Surrogate-model predictions

estimated HSE06 run on theta-Al2O3, complex of arsenic replacing an oxygen atom and interstitial fluorine finished: binding energy (positive if they attract) (As_O(-1) + F_i(-1) → As_O–F_i(-2)) = -0.09 eV
ML-HSE06 run on baddeleyite-type HfO2, beryllium interstitial beside scandium at a hafnium site finished: binding energy for E_F pinned at mid-gap = 0.88 eV
ML-predicted HSE06 run on 4H-SiC (space group P63mc), Br substituting for Si paired with substitutional N on the C sublattice finished: complex binding energy for total charge +2 = 0.37 eV